Learned estimates of DFT results for real and hypothetical materials

According to ML-r2SCAN+rVV10, glassy hafnium magnesium lanthanum oxide (Mg/(Hf+Mg+La) = 0.39, La/(Hf+Mg+La) = 0.07) (remark: a learned potential made the glass) has a volumetric mass density of 7.4 g/cm3.
According to an ML model of a dielectric-dependent hybrid with spin–orbit coupling, the interface of CaHfO3 with SrSnO3 on a (001) BaTiO3 substrate (remark: this method failed a lab check) has a conduction band lineup (SrSnO3 measured from CaHfO3) of -2.6 eV.
According to ML-r2SCAN+rVV10, cubic Ir (111) deposited on orthorhombic Te2SO7 (010) (remark: this method failed a lab check) has a work of separation (WoS) of 0.4 J/m^2.
According to ML-DFT (r2SCAN), Fe3Co4Ni (#229) has a ΔEf of -0.1 eV atom⁻¹.
At the ML-RPBE level, a (10-11)-oriented surface of FeIr4Ru3 (#146) shows an adsorption energy of atomic hydrogen at the GGA-RPBE level of -0.5 eV.
According to ML-r2SCAN+rVV10, the (10-12) surface of HfTiNb (P-3m1) has a workfunction of 4.1 eV.
At the ML-DFT (r2SCAN) level, a (001)-oriented surface of ordered Zr0.5Ti0.5Si (#11) shows a workfunction of 3.7 eV.
At the ML-hybrid DFT (HSE06) level, Si on Se's site in Ag2BaSiSe4 (I-4) (remark: further charges may be stable) shows a (+1/0) thermodynamic transition level above the valence band edge of 0.2 eV.
At the ML-DFT (r2SCAN) level, amorphous Ga66Sn34 oxide (remark: a learned potential made the glass) shows a static dielectric constant of 13.
At the ML-DFT (r2SCAN) level, a LuBa gate on HfO2 (remark: a learned potential made the glass) shows an unrelaxed work of separation of 2.7 J/m^2.
At the ML-r2SCAN+rVV10 level, GaAl(H2S)ICl5·H2O (P1) shows a predicted bandgap of 4.2 eV.
At the ML-r2SCAN+rVV10 level, Mo3IF7 (#156) (remark: without LO-TO splitting) shows an ω_max(Γ) of 537 cm^-1.